These calculated values have been blurred a little, so none is exact

zinc oxide, Li–N defect pair (Li_Zn–N_O) by approximate HSE06 hybrid DFT (remark: Li_Zn probably holds its hole too weakly here) => E_bind (Fermi energy at mid-gap, > 0 is attractive) 0.35 eV
rhombohedral lanthanum aluminate, Mg–vacancy defect pair (Mg_Al–V_Al) by approximate HSE06 hybrid DFT (remark: the host may rearrange around Mg_Al–v_Al(0); the host may rearrange around v_Al(+1)) => E_bind ((Mg_Al-V_Al)^× formed from Mg_Al′ + V_Al^•, > 0 is attractive) 0.66 eV
zinc selenide, H_i migration, -1 charge state by approximate HSE06 hybrid DFT => 3D migration barrier 1.13 eV
alpha-Al2O3 in R-3c, Cl on O's site next to Zr on Al's site by approximate HSE06 hybrid DFT (remark: Cl_O–Zr_Al(-1) has rearranged away from the named sites; the host may rearrange around Cl_O–Zr_Al(-1); Cl_O–Zr_Al(-2) has rearranged away from the named sites; the host may rearrange around Cl_O–Zr_Al(-2)) => (-/2-) level's depth below the conduction band minimum 0.04 eV
monoclinic zirconia, C–C defect pair (C_O–C_O) by approximate HSE06 hybrid DFT (remark: a level of C_O–C_O may be missing) => (0/2-) level relative to the valence band maximum 3.53 eV
bixbyite In2O3 in Ia-3, C on O's site next to W on In's site by approximate HSE06 hybrid DFT (remark: C_O–W_In(+7) has rearranged away from the named sites; the host may rearrange around C_O–W_In(+7); C_O–W_In(+7) may not be converged; C_O–W_In(+6) has rearranged away from the named sites; the host may rearrange around C_O–W_In(+6); C_O–W_In(+6) may not be converged; a level of C_O–W_In may be missing) => (7+/6+) level relative to the valence band maximum 0.76 eV
4H-silicon carbide in P6_3mc, Ti_i migration, +2 charge state, unpaired electrons: 2 by approximate r2SCAN meta-GGA => E_mig within the (0 0 1) plane 2.95 eV
quartz-type germanium dioxide, Si–H defect pair (Si_Ge–H_i) by approximate HSE06 hybrid DFT => E_bind (Fermi energy at mid-gap, > 0 is attractive) 0.3 eV
tetragonal strontium titanate in I4/mcm, H_i migration, +1 charge state by approximate r2SCAN meta-GGA => 3D migration barrier 0.6 eV
monoclinic gallium oxide, Fe–Zn defect pair (Fe_Ga–Zn_Ga) by approximate HSE06 hybrid DFT => (+/0) level relative to the valence band maximum 0.15 eV
gallium arsenide, As–C defect pair (As_Ga–C_As) by approximate HSE06 hybrid DFT => (+/0) level relative to the valence band maximum 0.46 eV
tungstenite (tungsten disulfide) in P6_3/mmc, Re–vacancy defect pair (Re_W–V_S) by approximate HSE06 hybrid DFT (remark: the donor level of Re_W is probably too deep) => E_bind ((Re_W-V_S)^× formed from Re_W^× + V_S^×, > 0 is attractive) 0.59 eV
rutile tin dioxide in P4_2/mnm, diffusion of the Al_Sn-V_Sn complex, -5 charge state by approximate HSE06 hybrid DFT (remark: The guest and the vacancy have formal charges of one sign, so they may repel, and be kept together only by the definition) => 3D migration barrier 2.05 eV
monoclinic hafnium oxide, N–Ti defect pair (N_O–Ti_Hf) by approximate HSE06 hybrid DFT => E_bind ((N_O-Ti_Hf)′ formed from N_O′ + Ti_Hf^×, > 0 is attractive) 0.15 eV
HfZrO4 in Pc, N on O's site next to W on Hf's site, an ordered alloy by approximate HSE06 hybrid DFT (remark: N_O–W_Hf(+5) may not be converged; a level of N_O–W_Hf may be missing) => E_bind ((N_O-W_Hf)^••••• formed from N_O^••• + W_Hf^••, > 0 is attractive) -0.43 eV
2H-WSe2 in P63/mmc, Nb on W's site next to interstitial H by approximate HSE06 hybrid DFT => E_bind (Fermi energy at mid-gap, > 0 is attractive) 0.61 eV
gallium nitride, Zn–H defect pair (Zn_Ga–H_i) by approximate HSE06 hybrid DFT => E_bind (Fermi energy at the valence band edge, > 0 is attractive) 0.87 eV
h-boron nitride, C–vacancy defect pair (C_B–V_B) by approximate HSE06 hybrid DFT (remark: v_B can rearrange into a lower defect) => E_bind (neutral defects, > 0 is attractive) 3.89 eV
rutile titanium dioxide in P4_2/mnm, Al_i migration, +3 charge state by approximate r2SCAN meta-GGA => migration barrier along [0 0 1] 0.62 eV
low quartz (silica), Sn–Na defect pair (Sn_Si–Na_i) by approximate HSE06 hybrid DFT (remark: the host may rearrange around Sn_Si–Na_i(-1)) => (0/-) level's depth below the conduction band minimum 3.43 eV
β-Si3N4 in P63/m, C on Si's site next to Hf on Si's site by approximate HSE06 hybrid DFT => E_bind ((C_Si-Hf_Si)^• formed from C_Si^• + Hf_Si^×, > 0 is attractive) 0.96 eV
cubic calcium fluoride in Fm-3m, F–F defect pair (F_i–F_i) by approximate HSE06 hybrid DFT => E_bind ((F_i-F_i)′′ formed from F_i′ + F_i′, > 0 is attractive) -0.25 eV
bixbyite yttrium oxide, Al–N defect pair (Al_Y–N_O) by approximate HSE06 hybrid DFT => E_bind ((Al_Y-N_O)′ formed from Al_Y^× + N_O′, > 0 is attractive) 0.47 eV
aluminum nitride, Ga–N defect pair (Ga_Al–N_i) by approximate HSE06 hybrid DFT => E_bind ((Ga_Al-N_i)′ formed from Ga_Al^× + N_i′, > 0 is attractive) -0.12 eV
zircon-type ZrSiO4 in I4_1/amd, diffusion of the Cl_O-V_O complex, +3 charge state by approximate r2SCAN meta-GGA => 3D migration barrier 3.52 eV
indium phosphide, N–N defect pair (N_P–N_P) by approximate HSE06 hybrid DFT => E_bind (neutral defects, > 0 is attractive) -0.3 eV
hexagonal lanthanum oxide, Si–Si defect pair (Si_La–Si_La) by approximate HSE06 hybrid DFT => (3+/2+) level relative to the valence band maximum 0.35 eV
SnO in P4/nmm, As migration by the interstitial mechanism, tetragonal, charge -1 by approximate r2SCAN meta-GGA => E_mig within the (0 0 1) plane 1.23 eV
zinc-blende AlAs in F-43m, Be on Al's site next to Be on Al's site by approximate HSE06 hybrid DFT => E_bind ((Be_Al-Be_Al)^× formed from Be_Al′ + Be_Al′ + 2 h⁺, > 0 is attractive) -0.04 eV
zinc-blende Si0.5Ge0.5, Sn–Sn defect pair (Sn_Ge–Sn_Ge), modeled as an ordered alloy by approximate HSE06 hybrid DFT (remark: Sn_Ge–Sn_Ge(0) can rearrange into a lower defect; Sn_Ge(0) can rearrange into a lower defect) => E_bind (neutral defects, > 0 is attractive) -0.1 eV
GaSb in F-43m, Mn migration by the interstitial mechanism, zinc-blende, charge +1, unpaired electrons: 4 by approximate r2SCAN meta-GGA => 3D migration barrier 0.26 eV
hafnon (hafnium silicate), F–Ti defect pair (F_O–Ti_Hf) by approximate HSE06 hybrid DFT (remark: some electrons of F_O–Ti_Hf(-4) may be the host's own) => (3-/4-) level relative to the valence band maximum 6.7 eV